Crystal	Symmetry	Case	Theory	Remark	Result
Ta(110) contact to monolayer PbI₂	-	-	ML-r²SCAN+rVV10 with HSE06 band edges	this method failed a lab check	electron barrier 1.1 eV
BaPd2S4	P21/m	N on S's site	ML-DD-RSH-CAM	further charges may be stable	transition level above valence band (0/-1) 1.9 eV
potassium indium telluride (KInTe₂)	I4/mcm	-	ML-r²SCAN, quasi-harmonic to first order	-	mean linear thermal expansion at 300 K by r2SCAN 26 10⁻⁶/K
HfSiS contact to monolayer PdSe₂	-	-	ML-r²SCAN+rVV10 with HSE06 band edges	this method failed a lab check	electron barrier 1.0 eV
ErMn₂Co₄Sn₂Ge₄(112̄0) surface	P6/mmm	-	ML-RPBE	-	adsorption energy of Cl by RPBE -1.7 eV
amorphous Al96Sr4 oxide	-	-	ML-r²SCAN with HSE06's shift	a learned potential made the glass; this method failed a lab check	predicted Tauc gap 5.5 eV
TaMoN on Si(001), with segregated In	-	-	ML-r²SCAN with HSE06 band edges	this method failed a lab check	electron barrier 0.6 eV
GaP(110)/Y₂Si₂O₇(110) heterojunction	-	-	ML-r²SCAN+rVV10 with HSE06 band edges	-	valence offset (film less substrate) 3.3 eV
LaBi3O6	P2/c	(001) surface	an ML model of the study of adsorption in HSE06+D4 (starting from r²SCAN's structures)	-	adsorption energy of F by HSE06+D4 1.2 eV
Ba₂Zn₂OS₂F₂	I4/mmm	interstitial fluorine diffusion, ion charge: -1, path: the easiest	ML-HSE06 on a learned potential's paths	-	migration barrier 0.2 eV
TeSi₂O₇	P2₁	-	ML-r²SCAN+rVV10	-	predicted band gap 3.4 eV
GaTaO4	P2/c	W on Ta's site	ML-DD-RSH-CAM	further charges may be stable	transition level above valence band (0/-1) 4.9 eV
LiZr2N3	Pm	(10-1) surface	ML-r2SCAN meta-GGA	-	ionization potential 4.3 eV
Mn₂ZnNi₂SnO₈	P1	-	ML-r²SCAN+U	-	bulk modulus 166 GPa
PrZrSi2Ru2Pt2	Pccm	-	ML-r²SCAN+rVV10	4f levels left out	predicted band gap 0.0 eV
Y2VZnN	P4/mmm	(001) surface	ML-r2SCAN meta-GGA	-	surface energy 1.5 J/m²
SnBeAg2Se4	Pmn2_1, #31	Be on the Ag site	ML-HSE06 hybrid DFT	further charges may be stable	transition level above valence band (+1/0) 1.0 eV
RhPBr₂	P3m1	-	ML-r²SCAN+rVV10	-	hole mass 1.6 m_e
lutetium tin carbide (Lu₃SnC)	Pm3̄m	-	ML-r²SCAN, quasi-harmonic to first order	-	mean linear thermal expansion at 300 K by r2SCAN 9 10⁻⁶/K
Ta-Pt-Zn compound TaPt₂Zn₂	Cmmm	(010)-oriented surface	ML-r2SCAN meta-GGA	-	surface energy 1.3 J/m²
mercury beryllium telluride (Hg₂BeTe₃)	Cmc2₁	Li_Be	ML-r²SCAN+rVV10 with HSE06 band edges	further charges may be stable	transition level above valence band (0/-1) 0.0 eV
cubic PbTiO₃(110)/monoclinic Ga₂O₃(100) heterojunction	-	-	ML-r²SCAN+rVV10 with HSE06 band edges	-	valence offset (film less substrate) 0.9 eV
P4ON6	Pnnm	H on O's site	ML-r²SCAN with HSE06 band edges	further charges may be stable	transition level above valence band (0/-1) 2.8 eV
protactinium copper fluoride (PaCu₂F₁₁)	I4/mcm	-	ML-r2SCAN meta-GGA	-	mean electron mass 3 electron masses
Ba3Si6O9N4	P3	-	ML-HSE06 hybrid DFT	-	predicted band gap 6.0 eV
zirconium copper germanide (ZrCuGe)	Pnma	(210)-oriented surface	ML-r2SCAN meta-GGA	-	adsorption energy of S by r2SCAN -2.2 eV
TiScNi2	Fm-3m	-	ML-r²SCAN+rVV10	-	energy of formation -0.4 eV per atom
K₄V₃B₂SbO₁₅	P1̄	-	ML-r²SCAN+rVV10	-	predicted band gap 3.5 eV
Sr2CuO3	Immm	-	ML-PBEsol+U	-	static permittivity 15
Pr-Ni-Sn compound Pr₅Ni₆Sn₁₁	Cmmm	(100)-oriented surface	ML-r2SCAN meta-GGA	-	work function 4.0 eV
Hf-V-Mo compound Hf₃V₈Mo	P3m1	(011̄2)-oriented surface	ML-RPBE	-	adsorption energy of CO by RPBE -3.1 eV
copper gallium oxide (Cu₂Ga₂O₅)	P1̄	Cuᵢ	ML-r²SCAN with HSE06 band edges	further charges may be stable	transition level above valence band (+1/0) 2.7 eV